The dilute limit of As doping in ω-Ti was studied in ML-r2SCAN meta-GGA, where its heat of solution from its element equals -1.78 eV.
The dilute limit of Cu doping in Y in P6_3/mmc was studied in ML-r2SCAN meta-GGA, where its heat of solution from its element equals 0.48 eV.
Within ML-r2SCAN meta-GGA, the dilute limit of P doping in Ir in Fm-3m is found to have a heat of solution from its element of 1.24 eV.
The dilute limit of Sc doping in Cu was studied in ML-r2SCAN meta-GGA, where its heat of solution from its element equals 0.03 eV.
Within ML-r2SCAN meta-GGA, a dilute Hf solute in Mg in P63/mmc is found to have a heat of solution from its element of 0.87 eV.
The dilute limit of Sn doping in Ge in I4/mmm was studied in ML-r2SCAN meta-GGA, where its heat of solution from its element equals 0.74 eV.
Within ML-r2SCAN meta-GGA, a dilute Zr solute in Ba in Fm-3m is found to have a heat of solution from its element of 1.37 eV.
The dilute limit of Rh doping in alpha-Ta was studied in ML-r2SCAN meta-GGA, where its heat of solution from its element equals -1.49 eV.
The dilute limit of Ag doping in Ru in P6_3/mmc was studied in ML-r2SCAN meta-GGA, where its heat of solution from its element equals 2.03 eV.
Within ML-r2SCAN meta-GGA, the dilute limit of Si doping in Pd in P6_3/mmc is found to have a heat of solution from its element of -1.85 eV.
Within ML-r2SCAN meta-GGA, a dilute W solute in Ga in I41/amd is found to have a heat of solution from its element of 1.65 eV.
Within ML-r2SCAN meta-GGA, a dilute Zr solute in Cr in Im-3m is found to have a heat of solution from its element of 1.79 eV.
Within ML-r2SCAN meta-GGA, the dilute limit of Mn doping in bcc In is found to have a heat of solution from its element of 0.36 eV.
Within ML-r2SCAN meta-GGA, the dilute limit of Al doping in Sn in I4_1/amd is found to have a heat of solution from its element of 0.38 eV.
Within ML-r2SCAN meta-GGA, the dilute limit of Sc doping in Re in P6_3/mmc is found to have a heat of solution from its element of 0.61 eV.
Within ML-r2SCAN meta-GGA, the dilute limit of Cu doping in Nb is found to have a heat of solution from its element of 0.46 eV.
The dilute limit of Si doping in Pt was studied in ML-r2SCAN meta-GGA, where its heat of solution from its element equals -1.40 eV.
The dilute limit of W doping in Zr in P6_3/mmc was studied in ML-r2SCAN meta-GGA, where its heat of solution from its element equals 1.41 eV.
The dilute limit of Pd doping in Mo was studied in ML-r2SCAN meta-GGA, where its heat of solution from its element equals 0.95 eV.
Within ML-r2SCAN+rVV10, a dilute Sc solute in P in R-3m is found to have a heat of solution from its element of -1.56 eV.
The dilute limit of Bi doping in W was studied in ML-r2SCAN meta-GGA, where its heat of solution from its element equals 3.99 eV.